At the ML-r²SCAN with HSE06 band edges level, a Be vacancy (V_Be) in Be2CdSiSe3S in Cm, no. 8 (growth conditions most conducive to defect formation) (remark: further charges may be stable) shows a formation energy (EF = Eg/2) of 0.3 eV. At the ML-r²SCAN with HSE06 band edges level, a substitutional F impurity at the O site (F_O) in Y2TiO5 in Pnma, no. 62 (growth conditions most conducive to defect formation) (remark: further charges may be stable) shows a formation energy (EF = Eg/2) of -1.2 eV. According to ML-r²SCAN with HSE06 band edges, Ag on Cd's site in CdS in F-43m (in the growth that favours it most) (remark: further charges may be stable) has a formation energy (EF = Eg/2) of 0.7 eV. According to ML-r²SCAN with HSE06 band edges, a Te vacancy (V_Te) in AgGaTeSe in P-1, no. 2 (growth conditions most conducive to defect formation) (remark: further charges may be stable) has a formation energy (EF = Eg/2) of 1.9 eV. According to ML-r²SCAN with HSE06 band edges, a substitutional Mg impurity at the Ga site (Mg_Ga) in InGa3P4 in P-43m, no. 215 (growth conditions most conducive to defect formation) (remark: further charges may be stable) has a formation energy (EF = Eg/2) of 0.2 eV. According to ML-r²SCAN with HSE06 band edges, a substitutional P impurity at the C site (P_C) in antifluorite Be2C (growth conditions most conducive to defect formation) (remark: further charges may be stable) has a formation energy (EF = Eg/2) of 2.7 eV. At the ML-r²SCAN with HSE06 band edges level, interstitial Al in Ca2MgMoO6 in I4/m (in the growth that favours it most) (remark: further charges may be stable) shows a formation energy (EF = Eg/2) of -0.8 eV. According to ML-r²SCAN with HSE06 band edges, a substitutional N impurity at the O site (N_O) in Ba4Ga2O7 in P2_1/c, no. 14 (growth conditions most conducive to defect formation) (remark: further charges may be stable) has a formation energy (EF = Eg/2) of 1.5 eV. At the ML-r²SCAN with HSE06 band edges level, a substitutional F impurity at the O site (F_O) in BaCaO2 in Pnma, no. 62 (growth conditions most conducive to defect formation) (remark: further charges may be stable) shows a formation energy (EF = Eg/2) of -0.9 eV. At the ML-r²SCAN with HSE06 band edges level, a substitutional Cl impurity at the O site (Cl_O) in NaHfO(AsO4) in C2/c, no. 15 (growth conditions most conducive to defect formation) (remark: further charges may be stable) shows a formation energy (EF = Eg/2) of 1.2 eV. At the ML-r²SCAN+rVV10 with HSE06 band edges level, Br on Te's site in Ge8Te7Se in R3m (in the growth that favours it most) (remark: further charges may be stable) shows a formation energy (EF = Eg/2) of 1.0 eV. At the ML model of the study of a defect (r²SCAN, against HSE06's band edges) level, an interstitial Cl atom (Cl_i) in NaAsTe2 in C2/c, no. 15 (remark: further charges may be stable) shows a formation energy of the defect with the Fermi level at mid-gap, under growth conditions that favour it of 1.4 eV. At the ML model of the study of a defect (r²SCAN+rVV10, against HSE06's band edges) level, interstitial H in As2S3 in R-3m (remark: further charges may be stable) shows a formation energy of the defect with the Fermi level at mid-gap, under growth conditions that favour it of 0.8 eV. According to ML-r²SCAN+rVV10 with HSE06 band edges, a Te-on-Cd antisite (Te_Cd) in CaCdTe2 in P-4m2, no. 115 (growth conditions most conducive to defect formation) (remark: further charges may be stable) has a formation energy (EF = Eg/2) of 1.4 eV. According to ML-r²SCAN with HSE06 band edges, Cd on Ba's site in Ba2Cd2P3 in C2/m (in the growth that favours it most) (remark: further charges may be stable) has a formation energy (EF = Eg/2) of 0.9 eV. According to ML-r²SCAN with HSE06 band edges, interstitial O in TiZr3O8 in Immm (in the growth that favours it most) (remark: further charges may be stable) has a formation energy (EF = Eg/2) of 2.1 eV. According to ML-r²SCAN with HSE06 band edges, a S self-interstitial (S_i) in KBi2CuS4 in Cmc2_1, no. 36 (growth conditions most conducive to defect formation) (remark: further charges may be stable) has a formation energy (EF = Eg/2) of 1.2 eV. At the ML-r²SCAN+rVV10 with HSE06 band edges level, an interstitial H atom (H_i) in BaMg2As2 in P-3m1, no. 164 (growth conditions most conducive to defect formation) (remark: further charges may be stable) shows a formation energy (EF = Eg/2) of 1.5 eV. According to an ML model of the study of a defect (r²SCAN, against HSE06's band edges, with one trapped carrier's self-interaction removed), an interstitial Cu atom (Cu_i) in Al3O3(BO3) in P6_3/m, no. 176 (remark: further charges may be stable) has a formation energy of the defect with the Fermi level at mid-gap, under growth conditions that favour it of 2.4 eV. At the ML-r²SCAN with HSE06 band edges level, a substitutional Li impurity at the Cd site (Li_Cd) in zinc-blende CdO (growth conditions most conducive to defect formation) (remark: further charges may be stable) shows a formation energy (EF = Eg/2) of 1.5 eV. At the ML-r²SCAN with HSE06 band edges level, a Ba self-interstitial (Ba_i) in Ba6TiO8 in Fm-3m, no. 225 (growth conditions most conducive to defect formation) (remark: further charges may be stable) shows a formation energy (EF = Eg/2) of -1.0 eV. At the ML model of the study of a defect (r²SCAN, against HSE06's band edges) level, Pd on N's site in NP in F-43m (remark: further charges may be stable) shows a formation energy of the defect with the Fermi level at mid-gap, under growth conditions that favour it of 2.8 eV. According to ML-r²SCAN+rVV10 with HSE06 band edges, a substitutional As impurity at the Se site (As_Se) in Ga2TeSe2 in I4_1md, no. 109 (growth conditions most conducive to defect formation) (remark: further charges may be stable) has a formation energy (EF = Eg/2) of 0.6 eV.